{"compound": "Hf3Zr2Nb5Cd4N6", "space_group": "Cm", "method": "ML-r2SCAN", "highest phonon frequency [cm-1]": 630}
{"compound": "Eu₂SiO₃F₂", "space_group": "I4/m, No. 87", "method": "ML-r2SCAN", "highest phonon frequency [cm-1]": 998}
{"compound": "CdNpCl6", "space_group": "C2/m", "method": "ML-r2SCAN+rVV10", "highest phonon frequency [cm-1]": 318}
{"compound": "BaAl₇Se₈F₈", "space_group": "P2₁, No. 4", "method": "ML-r2SCAN+rVV10", "highest phonon frequency [cm-1]": 666}
{"compound": "Sr2MgUO6", "space_group": "P21/c", "method": "ML-r2SCAN", "highest phonon frequency [cm-1]": 754}
{"compound": "BaLaGaMoS7", "space_group": "I41md", "method": "ML-r2SCAN", "highest phonon frequency [cm-1]": 485}
{"compound": "Zn4Tl6O19", "space_group": "I23", "method": "ML-r2SCAN", "highest phonon frequency [cm-1]": 807}
{"compound": "La₂CuTiS₅", "space_group": "Cmc2₁, No. 36", "method": "ML-r2SCAN+rVV10", "highest phonon frequency [cm-1]": 371}
{"compound": "Ni₃MnO₄", "space_group": "Cmmm, No. 65", "method": "ML-r2SCAN+U", "highest phonon frequency [cm-1]": 570}
{"compound": "AgNiSb", "space_group": "F4̄3m, No. 216", "method": "ML-r2SCAN", "highest phonon frequency [cm-1]": 195}
{"compound": "VSeBr", "space_group": "Pmmn, No. 59", "method": "ML-r2SCAN+U+rVV10", "highest phonon frequency [cm-1]": 304}
{"compound": "Rb7LuTe4O", "space_group": "R-3m", "method": "ML-r2SCAN+rVV10", "highest phonon frequency [cm-1]": 393}
{"compound": "Li₂GaBS₄", "space_group": "I4̄, No. 82", "method": "ML-r2SCAN", "highest phonon frequency [cm-1]": 662}
{"compound": "Ge2NiP", "space_group": "P21/m", "method": "ML-r2SCAN", "highest phonon frequency [cm-1]": 377}
{"compound": "Ba₅S₄Se", "space_group": "Immm, No. 71", "method": "ML-r2SCAN+rVV10", "highest phonon frequency [cm-1]": 255}
{"compound": "Sr2TlSbO6", "space_group": "P21/c", "method": "ML-r2SCAN+U", "highest phonon frequency [cm-1]": 690}
{"compound": "Y₂CuO₄", "space_group": "I4cm, No. 108", "method": "ML-r2SCAN", "highest phonon frequency [cm-1]": 650}
{"compound": "PuZn₈Bi₃S₁₆", "space_group": "Pm, No. 6", "method": "ML-r2SCAN", "highest phonon frequency [cm-1]": 378}
{"compound": "Ca₅Se₄S", "space_group": "I4/mmm, No. 139", "method": "ML-r2SCAN+rVV10", "highest phonon frequency [cm-1]": 303}
{"compound": "BeB₁₂O₁₉", "space_group": "C2, No. 5", "method": "ML-r2SCAN", "highest phonon frequency [cm-1]": 1497}
{"compound": "orthorhombic lanthanum lutetium oxide", "method": "ML-r2SCAN", "highest phonon frequency [cm-1]": 632}
{"compound": "AgWO₂F₂", "space_group": "P2₁/m, No. 11", "method": "ML-r2SCAN+U", "highest phonon frequency [cm-1]": 931}
{"compound": "Cs₆Na₃Si₃P₇", "space_group": "Pc, No. 7", "method": "ML-r2SCAN+rVV10", "highest phonon frequency [cm-1]": 517}
{"compound": "Lu₂W₂O₇", "space_group": "C2/m, No. 12", "method": "ML-r2SCAN+U", "highest phonon frequency [cm-1]": 810}